Neural-network predictions for known or invented materials (not first-principles results).

Crystal  Symmetry  Method  Remark  Result
DyPd5P2  P-31m, no. 162  ML-r2SCAN  -  heat of formation -0.81 eV atom⁻¹
P6/mmm LaGa2(0001)/Cc Ga2Se3(010) junction, coincidence cell 2  -  ML-r²SCAN+rVV10  this method failed a lab check  work of separation 2.12 J m-2